These calculated values have been blurred a little, so none is exact

Within approximate HSE06, the tin–arsenic complex (Sn_C–As_C) in cubic diamond (carbon) (remark: As_C–Sn_C(+1) may not be converged) is found to have a binding energy (positive if they attract) (Fermi level at the valence band's top) of -3.16 eV. A zirconium–oxygen divacancy (V_Zr–V_O) in HfZrO₄ (HZO) (Pc) (ordered alloy) was studied in approximate HSE06, where its transition level above valence band (-2/-3) equals 4.62 eV.